Machine-learning estimates, not calculations

ML-predicted r²SCAN+rVV10 gives a film of Zr3O(10-11) (R-3c) on Mo(110) (Im-3m) a work of separation of 3.64 J/m².